Surrogate-model predictions

Calculations on Im-3m Ir3Ge7(100) on P-6m2 NbN(10-10) with surrogate r2SCAN+rVV10 yield a work of separation of 2.07 J/m².